Output of a DFT surrogate for possibly hypothetical materials (not first-principles results):

With ML-r2SCAN+rVV10, we obtain for C20H6F10Na2 in P-1 a hole mass of 6 m_e. With ML-r2SCAN with HSE06 band edges, we obtain for Mo replacing vanadium in orthorhombic LaV₂O₆(IO₃) in Pbcm, No. 57 (remark: further charges may be stable) a transition level above valence band (0/-1) of 3.6 eV. With ML-r²SCAN, we obtain for orthorhombic Ca₆Si₅N₂ in Pmmn, No. 59 a bulk modulus of 63 GPa. With ML-HSE06+SOC, we obtain for the interface of Al₀.₃₁₂₅Ga₀.₆₈₇₅As₀.₁₂₅Sb₀.₈₇₅ with In₀.₃₇₅Al₀.₆₂₅As₀.₅Sb₀.₅ on InP(001) (remark: this method failed a lab check) a hole barrier from the first layer into the second of 0.4 eV. With ML-r²SCAN, we obtain for a dilute Sb dopant in bcc palladium a heat of solution from its element of -1.7 eV. With ML-r²SCAN, we obtain for Cs2Tl2PtO6 in C2/m a hole mass of 2.9 m_e. With ML-r2SCAN+rVV10, we obtain for the (104) surface of tetragonal Mg₃ZnGa₂Ag₂ in I4/mmm, No. 139 a work function of 4.1 eV. With ML-HSE06, we obtain for W5O12F3 in P1 an estimated band gap of 0.0 eV.